Machine-learning estimates, not calculations

| Crystal | Space group | Case | Theory | Remark | Result |
|---|---|---|---|---|---|
| diamond-cubic Ge | Fd-3m | complex of S at a site normally held by Ge and the Zn-on-Ge substitution at nearest-neighbour separation | estimated HSE06 | - | energy released by the reaction S_Ge(+2) + Zn_Ge(-2) → S_Ge–Zn_Ge(0) 1.73 eV |
| 2H-MoS2 | P63/mmc | Ca on Mo's site next to interstitial C | ML-estimated HSE06 | - | binding energy (positive if they attract) (Ca_Mo(-1) + C_i(+2) → Ca_Mo–C_i(+1)) 1.99 eV |
| CaF2 | Fm-3m | Sc migration by the interstitial mechanism, fluorite-type, charge +3 | ML-estimated HSE06 | - | migration barrier 2.68 eV |
| C | Fd-3m | Cl occupying one C site in the first coordination shell of the P-on-C substitution | ML-estimated HSE06 | - | binding energy for Cl_C(0) + P_C(+1) → Cl_C–P_C(+1) 0.28 eV |
| monoclinic HfO2 | - | F_O-Te_O pair | ML-predicted HSE06 | - | binding energy for F_O(-1) + Te_O(-2) → F_O–Te_O(-3) 1.2 eV |
| wurtzite ZnO | P63mc | N on O's site next to Te on O's site | surrogate HSE06 | - | binding energy (attraction positive) for N_O(+1) + Te_O(+1) → N_O–Te_O(+2) 1.35 eV |
| SiC | - | interstitially diffusing Fe [+1], 4H | surrogate HSE06 | - | energy barrier for diffusion (excluding formation) 2.39 eV |
| Hf0.5Zr0.5O2 in hafnia's polar orthorhombic form, with Hf and Zr in alternate (001) planes | - | O on Zr's site next to Re on Hf's site | surrogate HSE06 | shallow levels aren't counted | +2/+1 charge-state transition energy above the VBM 2.52 eV |
| AlN | P63mc | As_Al bound to a nearest-neighbour Al vacancy, q = -1, wurtzite | surrogate HSE06 | - | migration energy 2.91 eV |
| Al2O3 | C2/m | interstitial W atom in the +1 charge state, θ-phase | ML-estimated r2SCAN | - | migration enthalpy 0.81 eV |
| zinc-blende ZnS | - | As on Zn's site next to a vacancy of Zn | ML-estimated HSE06 | - | complex binding energy, As_Zn(0) + v_Zn(-2) → As_Zn–v_Zn(-2) 0.27 eV |
| α-GaN | - | interstitial Ga next to interstitial Na | ML-predicted HSE06 | shallow levels aren't counted | transition level above valence band (+4/+2) 1.55 eV |
| silicon | - | fluorine substituting for silicon beside a Bi_Si substitution | ML-HSE06 | - | reaction energy gain for Bi_Si(+1) + F_Si(-1) → Bi_Si–F_Si(0) 1.86 eV |
| AlAs | F-43m | -1 state of As-site Cl with an adjacent As vacancy, zinc-blende | ML-estimated HSE06 | - | activation energy for migration 2.73 eV |
| CuAu-I ordered InGaAs2 | P-4m2 | S on As's site next to Sc on In's site, an ordered alloy | ML-estimated HSE06 | - | energy released by the reaction S_As(+1) + Sc_In(0) → S_As–Sc_In(+1) 0.1 eV |
| α-quartz SiO2 | - | one C atom in place of a host O atom and an empty Si lattice site side by side | ML-predicted HSE06 | - | binding energy for all-neutral constituents 6.77 eV |
| monoclinic ZrO2 | - | Sc_Zr-V_Zr complex | ML-predicted HSE06 | - | binding energy with pair and constituents neutral -0.2 eV |
| YF3 | - | +1 state of Cu_int, orthorhombic | ML-estimated r2SCAN | - | energy barrier for diffusion (excluding formation) 1.07 eV |
| MgO | Fm-3m | Be replacing a Mg atom paired with Na in place of one Mg atom | surrogate HSE06 | shallow levels aren't counted | +1/0 ionization level above the VBM 0.13 eV |
| rhombohedral LaAlO3 | R-3c | As_O substitutional defect adjacent to the Si-on-Al substitution | ML-HSE06 | - | neutral binding energy 3.37 eV |
| zinc-blende CdTe | - | single F interstitial immediately neighbouring a single Co interstitial | estimated HSE06 | shallow levels aren't counted | energy of the +1/0 transition below the conduction band bottom 1.02 eV |
| rutile GeO2 | - | +3 state of interstitial I | estimated r2SCAN | - | migration barrier 1.52 eV |
| Sc2O3 | Ia-3 | Fe(Sc) diffusing via V(Sc) in charge state -3, bixbyite | surrogate HSE06 | - | energy barrier for diffusion (excluding formation) 2.3 eV |
| anatase TiO2 | I41/amd | substitutional Y on the Ti sublattice beside Fe substituting for Ti | ML-estimated HSE06 | shallow levels aren't counted | thermodynamic charge transition level (+1/0) from the valence band 1.04 eV |
| zinc-blende ZnSe | F-43m | nearest-neighbour pair of a single Cr interstitial and the Se vacancy | ML-predicted HSE06 | - | binding energy (attraction positive) for v_Se(0) + Cr_i(+1) → v_Se–Cr_i(+1) 1.07 eV |
| HfSiO4 | I41/amd | interstitial Ga in the -1 charge state, zircon-type | ML-predicted r2SCAN | - | migration barrier 0.52 eV |
| A-La2O3 | - | Li_La substitution next to strontium in place of one lanthanum atom | ML-estimated HSE06 | - | neutral-state association energy 0.8 eV |
| cubic Y2O3 | - | nearest-neighbor pair of a Ga_O substitution and As in place of one Y atom | estimated HSE06 | - | binding energy (positive if they attract) (As_Y(0) + Ga_O(-1) → As_Y–Ga_O(-1)) 2.32 eV |
| SiGe, ordered as zinc blende (the real alloy is random) | - | complex of the Ge monovacancy and one Fe atom in an interstitial position at nearest-neighbour separation | ML-predicted HSE06 | - | energy gain upon v_Ge(0) + Fe_i(0) → v_Ge–Fe_i(0) 1.81 eV |
| β-Si3N4 | - | As on N's site next to Hf on Si's site | ML-predicted HSE06 | - | charge-conserving binding energy for As_N(0) + Hf_Si(-2) → As_N–Hf_Si(-2) 0.77 eV |
| ZnTe | F-43m | interstitial C atom paired with F at an interstitial site at nearest-neighbour distance | ML-predicted HSE06 | - | binding energy at E_F = mid-gap 0.55 eV |
| beta-Ga2O3 | C2/m | Ba_Ga substitutional defect as a nearest neighbour of C substituting for O | ML-predicted HSE06 | shallow levels aren't counted | +3/+1 ionization level above the VBM 2.58 eV |